Ba3Sr12La6Pt2 [Cm] was studied in ML-r2SCAN, where its shear modulus μ equals 8.4 GPa. Within ML-HSE06 with spin–orbit coupling, the interface of CdMgSe (Cd content 12.5%) with In$_{0.8125}$Al$_{0.1875}$As$_{0.125}$P$_{0.875}$ grown on InP(001) (remark: this method failed a lab check) is found to have a VBO (first layer relative to the second layer) of -1.18 eV. HfCoAuIn [F$\bar{4}$3m] was studied in ML-r2SCAN, where its K$_0$ equals 143 GPa. Within ML-r2SCAN, ScAg$_3$S$_3$ [Pmn2$_1$] is found to have a K$_0$ of 58 GPa.